Cs2O8P2Sn [No. 147] by ML-DFT-r2SCAN → valence-band hole effective mass 11 m₀
amorphous Sc–C–N (24 at.% Sc, 57 at.% C and 19 at.% N, 3.011 g/cm3) by ML-r2SCAN+rVV10 (remark: a learned potential made the glass) → elastic modulus 359 GPa
ML SnSe/NiSi2(111) by ML-r2SCAN+rVV10 with HSE06 band edges (remark: this method failed a lab check) → electron injection barrier 0.8 eV
CuPt8(2-1-12) slab [No. 162] by ML-DFT-r2SCAN → work function Φ 5.6 eV